Machine-learning estimates, not calculations

compound & theory & work of separation [J/m²] \\
\hline
film of I4/mmm NbPd3(001) on I4/mmm SrGa4(103) & estimated r²SCAN+rVV10 & 2.8 \\
Fm-3m Pb(100) on P63/mmc TiSe(10-10) & estimated r²SCAN+rVV10 & 0.67 \\